Neural-network predictions for known or invented materials

When rhombohedral AgNiGa4Te8 in R-3m, #166 is calculated with ML-r2SCAN+rVV10, the total magnetic moment per atom is 0.001 μ_B/atom. When tetragonal PdMgAs in P4/nmm, #129 is calculated with ML-r2SCAN, the total magnetic moment per atom is 0.000 μ_B/atom. When hexagonal CuHf4La in P-62m, #189 is calculated with ML-r2SCAN, the total magnetic moment per atom is 0.001 μ_B/atom. When Tl24Si7O36(AsO4) in I-4m2 is calculated with ML-r2SCAN0, the total magnetic moment per atom is 0.001 μ_B/atom. We ran ML-r2SCAN+U on monoclinic Cr2Zn4Mn5Se4O20 in Pc, #7 and found that its total magnetic moment per atom is 0.027 μ_B/atom. When rhombohedral LuCaSi2 in R3, #146 is calculated with ML-r2SCAN, the total magnetic moment per atom is 0.001 μ_B/atom. When orthorhombic Ni2LiSbS4 in Pmn21, #31 is calculated with ML-optB86b-vdW, the total magnetic moment per atom is 0.001 μ_B/atom. When monoclinic Cr2YK3S6 in C2/m, #12 is calculated with ML-r2SCAN, the total magnetic moment per atom is 0.030 μ_B/atom. We ran ML-r2SCAN on LiLa3ZnNiBi in P-3m1 and found that its total magnetic moment per atom is 0.001 μ_B/atom. When orthorhombic NpGd3O4Br4 in Amm2, #38 is calculated with ML-r2SCAN+rVV10, the total magnetic moment per atom is 0.004 μ_B/atom. When rhombohedral tristrontium aluminate in R3, #146 is calculated with ML-r2SCAN, the total magnetic moment per atom is 0.000 μ_B/atom. We ran ML-r2SCAN on cubic ScAgRb2F6 in Fm-3m, #225 and found that its total magnetic moment per atom is 0.000 μ_B/atom. When monoclinic GaLaKO4 in P21/m, #11 is calculated with ML-r2SCAN+U, the total magnetic moment per atom is 0.016 μ_B/atom. We ran ML-r2SCAN on orthorhombic Ir6WMg5 in Immm, #71 and found that its total magnetic moment per atom is 0.000 μ_B/atom. We ran ML-r2SCAN on monoclinic Al3Fe14Y2C2 in C2/m, #12 and found that its total magnetic moment per atom is 1.580 μ_B/atom. We ran ML-r2SCANh on Mg2Be2GeSi2As6S in P1 and found that its total magnetic moment per atom is 0.000 μ_B/atom. When Mg2AgNi2V3O12 in C2 is calculated with ML-r2SCAN+U, the total magnetic moment per atom is 0.001 μ_B/atom. When orthorhombic chromium disulfide in Cmce, #64 is calculated with ML-r2SCAN+rVV10, the total magnetic moment per atom is 0.726 μ_B/atom. When Na5InCu6P3Se12 in P21/c is calculated with ML-r2SCAN+rVV10, the total magnetic moment per atom is 0.000 μ_B/atom. When Mg5Sn24GaSe30 in C2 is calculated with ML-HSEsol, the total magnetic moment per atom is 0.000 μ_B/atom. When orthorhombic Nb3BaO8 in Fmmm, #69 is calculated with ML-HSE06, the total magnetic moment per atom is 0.001 μ_B/atom. When CaSm2GeN4 in Fm-3m is calculated with ML-r2SCAN (remark: 4f moments left out), the total magnetic moment per atom is 0.000 μ_B/atom. When monoclinic NbAcGe2 in P21/m, #11 is calculated with ML-r2SCAN+rVV10, the total magnetic moment per atom is 0.000 μ_B/atom. We ran ML-r2SCAN on triclinic Sc7AgBr24Te48 in P1, #1 and found that its total magnetic moment per atom is 0.000 μ_B/atom.